Output of a DFT surrogate for materials that may not exist (not calculations):

formula	symmetry	system	method	remark	result
Ta (110)/ZnF₂ (100)	-	-	ML-r2SCAN+rVV10	this method failed a lab check	work of separation 2.2 J/m²
GaV₂O₆(IO₃)	Pbcm	-	ML-HSE06	-	predicted band gap 3.7 eV
BaYAgSe₂Te(001)	Cmcm	from the bulk band edges	ML-r2SCAN+rVV10	-	ionization potential 4.6 eV
Ca₃GeO (001)/RbO (110) [Cmce] heterointerface, lattice match 3	-	-	ML-r2SCAN+rVV10 with HSE06 band edges	-	valence offset (film less substrate) 3.3 eV